| Formula | Symmetry | Case | Theory | Remark | Result |
|---|---|---|---|---|---|
| cubic AgBr₆Fr₂Lu | Fm3̄m | - | ML-HSE06 | - | predicted electronic band gap 4.35 eV |
| SrTi₀.₇₅Sn₀.₂₅O₃/K₀.₅Ag₀.₅Ta₀.₅Nb₀.₅O₃ interface, strained to NaTaO₃ (001) | - | - | an ML model of a dielectric-dependent hybrid + SOC | this method failed a lab check | valence band offset (SrSn₀.₂₅Ti₀.₇₅O₃ relative to K₀.₅Ag₀.₅Ta₀.₅Nb₀.₅O₃) -0.49 eV |
| amorphous SiO2/HfO2 with an oxide layer of 50% Ac and 50% Y | - | - | ML-r²SCAN | a learned potential made the glass; this method failed a lab check; the HfO2 is largely crystalline | ΔVt -0.519 V |
| tetragonal Fe₂Nd₂O₃Se₂ | I4/mmm | temperature: 300 | ML-r²SCAN | - | isotropic average of the lattice thermal conductivity tensor at 300 K without isotopic disorder (phonon Boltzmann equation, r2SCAN meta-GGA) 3.7 W m⁻¹ K⁻¹ |
| cubic BGa₃P₄ | P4̄3m | Bᵢ migration, ion charge: 3, path: the easiest | ML-HSE06 on a learned potential's paths | - | E_m 1.21 eV |
| CuScTeSe | Cc | - | ML-r²SCAN and r²SCAN+rVV10 | - | static dielectric constant κ 14.4 |
| Pb₀.₅Ca₀.₅GeO₃/PbSnO₃ interface, strained to YAl₀.₅Sc₀.₅O₃ (001) | - | - | an ML model of a dielectric-dependent hybrid + SOC | this method failed a lab check | valence band offset (Ca₀.₅Pb₀.₅GeO₃ relative to PbSnO₃) 0.31 eV |
| a-SiO₂/a-HfO₂ interface with Th–Sr oxide interlayer (cation ratio 75:25) | - | - | ML-r²SCAN | a learned potential made the glass; this method failed a lab check; the HfO2 is largely crystalline | ΔVt -0.614 V |
| Ca2Cu2Zn | Immm | - | ML-r²SCAN | - | plasma frequency ω_p 5.14 eV |
| ScBSe3 | R-3c | - | ML-PBEsol | - | modulus of rigidity (G) 24.2 GPa |
| rhombohedral BeLiO₄P(213̄1) surface | R3 | - | ML-r²SCAN | - | E_surf 1.03 J m⁻² |
| trigonal BiCrO₆W | P3̄1c | - | ML-r²SCAN+U | - | electron effective mass m* 1.17 m_e |
| In₀.₁₂₅Al₀.₆₈₇₅Ga₀.₁₈₇₅As/GaP₀.₆₂₅As₀.₃₇₅ interface, strained to InP (001) | - | - | ML-HSE06 + SOC | this method failed a lab check | conduction band offset (GaAs₀.₃₇₅P₀.₆₂₅ relative to In₀.₁₂₅Al₀.₆₈₇₅Ga₀.₁₈₇₅As) -0.30 eV |
| Sr(111) on top of B-ended aluminium diboride-structured ScB₂(0001) | - | - | ML-r²SCAN+rVV10 | this method failed a lab check | work of separation W_sep 3.33 J m⁻² |
| NiAl(110) on top of TiAl-ended antiperovskite-structured Ti₃AlN(001) | - | - | ML-r²SCAN+rVV10 | this method failed a lab check | work of separation W_sep 3.04 J m⁻² |
| amorphous Al49Zr24Hf17Se10 oxide | - | - | ML-r²SCAN | a learned potential made the glass | dielectric constant κ (static) 14.1 |